{"compound": "NaNpSeTe", "space_group": "R3m", "system": "Np monovacancy (VNp), under the most favorable growth conditions for the defect", "method": "ML-r2SCAN with HSE06 band edges", "remark": "further charges may be stable", "charge-state +2 formation energy (EF at the VB maximum) [eV]": 1.77}
{"compound": "Ir2S5Sn", "space_group": "P2/m", "system": "Ir self-interstitial (Ir_i), under the most favorable growth conditions for the defect", "method": "ML-r2SCAN with HSE06 band edges", "remark": "further charges may be stable", "charge-state +2 formation energy (EF at the VB maximum) [eV]": 2.18}
{"compound": "CaFMgSb", "space_group": "P4/nmm", "system": "Sb monovacancy (VSb), under the most favorable growth conditions for the defect", "method": "ML-r2SCAN with HSE06 band edges", "remark": "further charges may be stable", "charge-state +2 formation energy (EF at the VB maximum) [eV]": 0.12}
{"compound": "Al2AsSb", "space_group": "P-4m2", "system": "Mn replacing Al (MnAl), under the most favorable growth conditions for the defect", "method": "ML-r2SCAN+rVV10 with HSE06 band edges", "remark": "further charges may be stable", "charge-state +2 formation energy (EF at the VB maximum) [eV]": 1.58}